Properties predicted by machine learning for possibly hypothetical materials:

With an ML model of a learned potential, we obtain for amorphous Si94Al6 oxynitride with 37% N a density of 2.6 g/cm3.

Calculations on non-crystalline Sc0.44Si0.34Al0.17Ti0.05O1.695 with an ML model of a learned potential yield a density of 3.0 g/cm3.

Calculations on amorphous As26Si14Te6S44Sb10 with an ML model of a learned potential yield a density of 3.2 g/cm3.

Calculations on amorphous Sb75Al25 oxynitride with 37% N with an ML model of a learned potential yield a density of 4.9 g/cm3.

Calculations on non-crystalline Al0.46Sc0.33Mg0.21O1.395 with an ML model of a learned potential yield a density of 3.3 g/cm3.

Calculations on amorphous Si79Ti21 oxynitride with 12% N with an ML model of a learned potential yield a density of 2.5 g/cm3.

Calculations on non-crystalline Si0.48Al0.44Sr0.08O1.7 with an ML model of a learned potential yield a density of 2.6 g/cm3.

With an ML model of a learned potential, we obtain for amorphous Si47S53 a density of 1.9 g/cm3.

With an ML model of a learned potential, we obtain for non-crystalline SiScAlYOxNy (Si:Sc:Al:Y = 42:27:24:7, O:N = 76:24) a density of 3.2 g/cm3.

Calculations on non-crystalline As55S5Se5Te35 with an ML model of a learned potential yield a density of 5.0 g/cm3.

Calculations on amorphous As70Sr26Ta4 oxide with an ML model of a learned potential yield a density of 4.1 g/cm3.

With an ML model of a learned potential, we obtain for non-crystalline Ga3Ge10Te87 a density of 5.6 g/cm3.